Q: What does ML-DFT (PBEsol) give for orthorhombic AgCuHf30Lu12N24 [Imma, No. 74]?
A: The bulk modulus is 179 GPa.

Q: What does ML-r2SCAN+rVV10 give for monoclinic Al2Ga2MgSe6SrTe2 [C2, No. 5]?
A: The bulk modulus is 35.4 GPa.